Properties predicted by machine learning for real and hypothetical materials (not first-principles results):

At the ML-r²SCAN level, Ba₂ZnO₃ [C2/c] shows a widest phononic band gap of 59 cm⁻¹.
At the ML-r²SCAN+U level, Mn8VTi15Te40 [P-1] shows a max. atomic moment of 4.4 Bohr magnetons.
At the ML-r²SCAN level, Ti₃VAu₁₂ [P4/mmm] shows a N(EF) with SOC of 0.567 per eV per atom.
According to ML-r²SCAN, Bi₅Pd [Amm2] has a T_lum (film thickness 10 nm) of 15.9 %.
According to ML-r²SCAN, WRhIr [Imm2] has a 450 nm reflectance of 62.0 %.
According to ML-DD-r²SCANH with spin-orbit coupling, YAgI4 [C2/m] has a DD-r²SCANH Eg(min. direct) − Eg(fundamental) of 0.093 eV.
At the ML-r²SCAN+rVV10 level, RuAl(110) on Zr-ended ZrB2(0001) (aluminium diboride structure) (remark: this method failed a lab check) shows a contact angle of 42 deg.
According to ML-r²SCAN+rVV10, Sr₆AsSn [C2/m] has an absorptive part ε2 of the interband dielectric function averaged from 800 to 2500 nm of 14.2.
At the ML-r²SCAN level, BaZr₁₄Ni₂Bi₉ [I4/mmm] shows an electronic DOS g(EF) of 0.64 per eV per atom.
According to ML-r²SCAN+U, NaWF₆ [C2/m] has a vibrational free energy at 100 K of 43.0 meV atom⁻¹.
According to ML-r²SCAN, BaSiGe₂O₇ [P2₁2₁2₁] has an elastic stiffness constant C11 of 110 GPa.
At the ML-r²SCAN+U level, Mg2GeF8 [C2/m] shows an elastic stiffness constant C66 of 24.6 GPa.
At the ML-HSE06 level, HoIn₃SbAu₃Se₉ [P1̄] (remark: 4f levels left out) shows a bandgap calculated with spin–orbit coupling (SOC) of 1.24 eV.
At the ML-r²SCAN level, YTa₅Ru₆ [Cmmm] shows a lowest of the three principal unscreened plasma energies of 3.37 eV.
At the ML-r²SCAN level, CaSc₂Se₃ [Immm] (remark: probably metallic, and in good metals electrons carry most of the heat) shows a minimum lattice contribution to the thermal conductivity of 0.823 W m⁻¹ K⁻¹.
According to ML-r²SCAN, La₅ScIn₆ [Immm] has a T_lum (film thickness 10 nm) of 21.0 %.
At the ML-r²SCAN+rVV10 level, I4/mcm Fe2B(101) on Pmc21 AlGaN2(100) [wurtzite (11-20)], fit 2 shows a minimum distance across the interface d_min of 1.80 Å.
At the ML-r²SCAN level, Sr12Sn9Ge3Au8 [Fm-3m] shows a 650 nm reflectance of 49.1 %.
According to ML-r²SCAN+rVV10 with HSE06 band edges, Sb on Sn's site in MgSnAs2 [I-42d] (in the growth that favours it most) (remark: further charges may be stable) has a formation energy in the -1 charge state with the Fermi level at the valence band maximum of 2.68 eV.
At the ML-r²SCAN level, Hf₃Rh₂Cu [P3̄m1] shows a root-mean-square Fermi velocity of 4.09 ×10⁵ m/s.
According to ML-r²SCAN+rVV10, Zr₂Cu₃Se₃ [C2] has a figure of merit ρλ along the optimal transport axis of 20.4 ×10⁻¹⁶ Ω m².
According to ML-r²SCAN, Er₂Ti₃Si₅ [P4/mnc] has an unscreened Drude plasma frequency ħω_p of 2.06 eV.
At the ML-r²SCAN+rVV10 shifted to the HSE06 gap level, BeAg₂SnSe₃S [P1] shows a Δn(589 nm) of 0.192.
At the ML-r²SCAN level, Nb₂Ga₃ [P4/m] shows a longitudinal elastic wave velocity (vl) of 5.53 km/s.
According to ML-r²SCAN+rVV10, Nd₃InSe₄ [Cmmm] has an electronic DOS g(EF) of 0.327 per eV per atom.
According to ML-HSE06, Rb₄Cr₄GePb₃Se₁₆ [P2₁] has a bandgap calculated with spin–orbit coupling (SOC) of 1.63 eV.
According to ML-r²SCAN+rVV10, SrTh3Co4 [P21/m] has a max. atomic moment of 1.11 Bohr magnetons.
According to ML-r²SCAN, Li₂CaMg₅ [I4/mmm] has a resistivity–mean free path product (ρλ) of 13.0 ×10⁻¹⁶ Ω m².
At the ML-r²SCAN level, Ba₃UTl₆Ga₃N₃O₁₅ [P4̄] shows a largest longitudinal piezoelectric stress constant of 0.27 C m⁻².
At the ML-r²SCAN level, SrZn4As6 [C2/c] shows a longitudinal elastic wave velocity (vl) of 4.30 km/s.
At the ML-r²SCAN+U+rVV10 level, NaPu₂Tl₂CrI₆Cl₅ [Fm3̄m] shows a Weiss temperature of -5 K.
According to ML-r²SCAN, MgAu₃Ga [R3̄m] has an unscreened Drude plasma frequency ħω_p of 5.70 eV.